Estimates for ideal, clean interfaces

Crystal; Theory; Work of separation [J m-2]
film of B2 TbZn(100) on ζ-Fe2N-type divanadium carbide (110); ML-estimated r2SCAN+rVV10; 3.9